# ML estimates for real and hypothetical materials (not first-principles results)

a-Zn-B-O-N (cation ratio Zn:B = 59:41, N/(N+O) = 0.05) / ML-r2SCAN with HSE06's shift (remark: a learned potential made the glass; this method failed a lab check) / predicted optical band gap (Tauc) 3.76 eV
AgUO4 (P21/c) / ML-DFT (r2SCAN) / predicted band gap 0.66 eV
W3Al (P42/n), (120) surface / ML-DFT (PBEsol) / specific surface energy 3.10 J m-2
junction between Ga0.9375Al0.0625As and Ga0.625In0.375As on a (110) In0.625Al0.375As substrate / ML-HSE06 with spin–orbit coupling (remark: this method failed a lab check) / conduction band step from Al0.0625Ga0.9375As to In0.375Ga0.625As -0.10 eV
HfSc6Mn16AgMo3(11-20) (R3m) / ML-DFT (r2SCAN) / specific surface energy 1.88 J m-2
EuB5O7F3 (Cmc2_1) / ML-DFT (r2SCAN) (remark: without LO-TO splitting) / highest-frequency Γ mode without LO–TO splitting 1485 1/cm
LiRa2AtO6 (Fm-3m) / ML-DFT (r2SCAN) / formation energy -1.75 eV atom⁻¹
Ag(111)/TeO2(100) interface / ML-r2SCAN+rVV10 with HSE06 band edges / electron barrier height 1.57 eV
amorphous Y43Hf31Al26 oxide / ML-DFT (r2SCAN) (remark: a learned potential made the glass) / static relative permittivity ε_r 16.6
Cs4NiPtP4 (Amm2), (100) surface / an ML model of the study of adsorption in HSE06 (starting from r2SCAN's structures) / E_ads(H) from HSE06 -0.05 eV
Fe(110)–1L-PdSe2 interface / ML-r2SCAN+rVV10 / work of adhesion W_adh for rigid separation 3.82 J m-2
barium manganese sulfide BaMn3S4 (R-3m) / ML-DFT (r2SCAN) / average electron effective mass 0.96 mₑ
lanthanum titanium oxide La2TiO5 (Pnma), substitutional nitrogen impurity at the oxygen site / ML-r2SCAN with HSE06 band edges (remark: further charges may be stable) / (−/0) thermodynamic transition level above the valence band edge 2.00 eV
HgSb2O6(010) (Pbcn) / ML-r2SCAN+rVV10 / ionization potential (IP) 7.84 eV
Mn3Si7Ge21O32F16 (P4mm) / ML-hybrid DFT (HSE06) / optical dielectric constant 3.23
scandium boride ScB2 (P6/mmm), pair of B_Sc and Sc_B antisite defects, charge: 0 / ML-DFT (r2SCAN) / defect formation energy E_form of a closely spaced antisite pair 11.46 eV
Y2Sn3 (C2/m) / ML-DFT (r2SCAN) / bulk modulus B 62 GPa
ScTa3Co8 (R3m) / ML-DFT (r2SCAN) / predicted band gap 0.00 eV
CsHGe2O4 (P2_1/c) / ML-r2SCAN+rVV10 (remark: without LO-TO splitting) / highest-frequency Γ mode without LO–TO splitting 2302 1/cm
ScZrBNi (P4mm) / ML-DFT (r2SCAN) / predicted band gap 0.00 eV
amorphous Ta65Si25Ti10 oxide / ML-r2SCAN+rVV10 (remark: a learned potential made the glass) / mass density (ρ) 5.91 g/cm³
P2_12_12_1 GeF2(101)/C2/m HgCdO2(11-1) heterojunction / ML-r2SCAN+rVV10 with HSE06 band edges / valence band step from HgCdO2 to GeF2 -0.32 eV
strontium magnesium oxide SrMgO2 (Pnma), (001)-oriented surface / an ML model of the study of adsorption in HSE06 (starting from r2SCAN's structures) / E_ads(F) from HSE06 0.19 eV
YGa2/AlGaN2(0001) metal-semiconductor junction / ML-r2SCAN with HSE06 band edges (remark: this method failed a lab check) / electron barrier height 1.57 eV